Machine-learning estimates for materials that may not exist:

[ML-HSE06] IrSi7O16 (C2, no. 5), native O interstitial (O_i) (remark: further charges may be stable): (+1/0) defect level above the top of the valence band = 0.52 eV
[ML-r2SCAN+rVV10] SnSeS (F-43m): formation enthalpy = -0.45 eV per atom
[ML-r2SCAN with HSE06 band edges] NbAl3 on Si(001) (remark: this method failed a lab check): Schottky barrier Φ_n = 0.37 eV
[ML-r2SCAN+U and HSE06] Fe2K4S5 (P21/c, no. 14): ε(0) = 8.2
[ML-r2SCAN] nickel-iron-boron glass (59 at.% Ni, 23 at.% Fe and 18 at.% B) (remark: a learned potential made the glass): per-atom formation energy = -0.03 eV per atom
[ML-r2SCAN+rVV10] ML germanium monosulfide/zirconium silicon telluride interface: unrelaxed interfacial cleavage energy = 0.29 J/m^2
[ML-r2SCAN] Sc2Cu6Ge9As31Pd12 (P1, no. 1): unscreened plasma frequency = 1.97 eV
[ML-r2SCAN] AuNdGe (P63mc, no. 186), (20-23) slab: surface energy γ = 1.18 J/m^2
[ML-r2SCAN] TlO(OH) (Pmn21): elastic shear modulus = 37.6 GPa
[ML-r2SCAN] NiScSi (P-62m, no. 189): predicted VBM–CBM gap = 0.00 eV
[ML-r2SCAN] amorphous silica/crystalline technetium mononitride interface (remark: a learned potential made the glass; this method failed a lab check): Φ_m,eff = 4.13 eV
[ML-r2SCAN+rVV10 with HSE06 band edges] ruthenium (10-11) contact on barium oxide (100) (remark: this method failed a lab check): Schottky barrier Φ_n = 0.78 eV
[ML-r2SCAN] amorphous hafnium oxide/Ba3Hf interface (remark: a learned potential made the glass; this method failed a lab check): Φ_m,eff = 3.26 eV
[ML-r2SCAN] Zn3SeS2 (C2, no. 5): formation enthalpy = -0.91 eV per atom
[ML-r2SCAN] HfY3SrN5 (R3m, no. 160): isotopically pure average lattice thermal conductivity at 300 K (r2SCAN, BTE) = 8.0 W/(m K)
[ML-r2SCAN] Y3Zn16Ag3Sn2Pt3 (P4mm): unscreened plasma frequency = 4.33 eV
[ML-r2SCAN+rVV10] ML indium monoselenide/rhodium (110) interface: unrelaxed interfacial cleavage energy = 1.97 J/m^2
[ML-r2SCAN+rVV10] InBeSb2 (C2/m, no. 12): predicted VBM–CBM gap = 0.00 eV
[ML-r2SCAN] molybdenum-cobalt-boron glass (46 at.% Mo, 27 at.% Co and 27 at.% B) (remark: a learned potential made the glass): per-atom formation energy = 0.03 eV per atom
[ML-r2SCAN+rVV10] ML tin monoxide/Ti3C2Cl2 interface: unrelaxed interfacial cleavage energy = 0.19 J/m^2
[ML-r2SCAN] WRb2O4 (Pnma, no. 62) (remark: without LO-TO splitting): ω_max(Γ) = 952 cm^-1
[ML-r2SCAN] Ga2CuSc2 (C2/m, no. 12): predicted VBM–CBM gap = 0.00 eV
[an ML model of a learned potential] amorphous gallium-arsenic-selenium-sulfur (5 at.% Ga, 63 at.% As, 7 at.% Se and 25 at.% S): density = 3.99 g/cm^3
[ML-HSE06] Ca2Rb3Cl7 (I4/mmm, no. 139): predicted VBM–CBM gap = 6.44 eV
[ML-r2SCAN+rVV10] Au2CuRb3S3 (P21/m, no. 11): electron effective mass m* = 0.53 m₀
[ML-HSE06] InAu6Hf (P63/m, no. 176): predicted VBM–CBM gap = 0.00 eV
[ML-r2SCAN] Fe2CuCo3 (P4/mmm, no. 123): elastic shear modulus = 96 GPa
[ML-r2SCAN] Al2Cs2Sb2O7 (P-3m1, no. 164): effective hole mass = 7.3 m₀
[ML-r2SCAN+D3] amorphous germanium-arsenic-antimony-selenium (24 at.% Ge, 18 at.% As, 14 at.% Sb and 44 at.% Se) (remark: a learned potential made the glass): predicted bandgap without tail states = 1.37 eV
[an ML model of the study of a defect (r2SCAN, against HSE06's band edges)] Cu2GeO3 (Cc), Ga on Ge's site (remark: further charges may be stable): defect formation energy for a midgap Fermi level, minimized over the allowed atomic chemical potentials = 0.14 eV
[ML-r2SCAN] Ni4In9Y11 (Pm, no. 6): elastic shear modulus = 36.5 GPa
[ML-r2SCAN+rVV10] Y3Si (Pm-3m): formation enthalpy = -0.36 eV per atom